Within ML-r2SCAN meta-GGA, ZnCu3La2Ge4 (P-4m2) is found to have an elastic tensor component C66 of 49.3 GPa.